{"formula": "tetragonal Ba₂Ta₆CoNiN₄", "sg": "P4/mmm", "xc": "ML-DFT-r2SCAN", "bandwidth of hyperbolic dispersion [eV]": 0.000}